Surrogate-model predictions

MAX-phase Ti₂GaN(0001) with a Cu3Au-type PaIr₃(111) overlayer / surrogate r2SCAN+rVV10 / W_sep: 5.79 J m⁻²
tetragonal ZnGa₂Se₄(100) with a cubic CaS(100) overlayer / surrogate r2SCAN+rVV10 / W_sep: 0.26 J m⁻²
R-3 La4Ti3O12(01-12) on P63/mmc LiO(0001) / surrogate r2SCAN+rVV10 / W_sep: 1.5 J m⁻²
trigonal GeO₂(101̄0) with a trigonal SiO₂(101̄0) overlayer / surrogate r2SCAN+rVV10 / W_sep: 4.46 J m⁻²
trigonal SrSb₂O₆(101̄1) with a tetragonal GeO₂(100) overlayer / surrogate r2SCAN+rVV10 / W_sep: 0.82 J m⁻²
Pca21 HfO2(110) on I4/mmm Ba2ZrS4(001) / surrogate r2SCAN+rVV10 / W_sep: 1.45 J m⁻²
orthorhombic Ba₂ZnBi₂(110) with a tetragonal NiF₂(110) overlayer / surrogate r2SCAN+rVV10 / W_sep: 0.78 J m⁻²
P-3m1 ZrS2(0001) on F-43m BP(111)B / surrogate r2SCAN+rVV10 / W_sep: 0.48 J m⁻²
cubic Li₃Sb(111) with a rhombohedral In₆WO₁₂(0001) overlayer / surrogate r2SCAN+rVV10 / W_sep: 1.14 J m⁻²
orthorhombic NaAlF₄(010) with a C15 YNi₂(100) overlayer / surrogate r2SCAN+rVV10 (remark: this method failed a lab check: work of separation) / W_sep: 0.44 J m⁻²
trigonal CaMg₂N₂(0001) with a tetragonal SrAu₂O₄(100) overlayer / surrogate r2SCAN+rVV10 / W_sep: 2.07 J m⁻²
trigonal CaMg₂Sb₂(0001) with a bcc V(111) overlayer / surrogate r2SCAN+rVV10 (remark: this method failed a lab check: work of separation) / W_sep: 2.11 J m⁻²